# Approximate values from a learned model for known or invented materials (not simulated directly)

* cubic Ti3CoBa (Pm-3m): ML-r²SCAN wavelength (dip in reflectance) 548 nm
* Mg3Rh3Ga2B (P-62m): ML-r²SCAN wavelength (dip in reflectance) 536 nm
* cubic Rh3Cu4Fe4VSc4 (F-43m): ML-r²SCAN wavelength (dip in reflectance) 452 nm
* monoclinic SnCuAg2Se3Te (Cm): ML-r²SCAN+rVV10 wavelength (dip in reflectance) 562 nm
* Fe2AlC (P63/mmc): ML-r²SCAN wavelength (dip in reflectance) 495 nm
* cubic Sc6Sb2C (Fm-3m): ML-r²SCAN wavelength (dip in reflectance) 552 nm
* rhombohedral SnCuPt4 (R3m): ML-r²SCAN wavelength (dip in reflectance) 531 nm
* hexagonal Sn5Zn2Ba (P63/mmc): ML-r²SCAN wavelength (dip in reflectance) 534 nm
* trigonal PdIn3Al3ScLa12 (P-3m1): ML-r²SCAN wavelength (dip in reflectance) 541 nm
* tetragonal NiReTi2 (P4/mmm): ML-r²SCAN wavelength (dip in reflectance) 491 nm
* hexagonal Hf4C2AsZn (P-6m2): ML-r²SCAN wavelength (dip in reflectance) 486 nm
* orthorhombic Mn6NbZr5 (Immm): ML-r²SCAN wavelength (dip in reflectance) 472 nm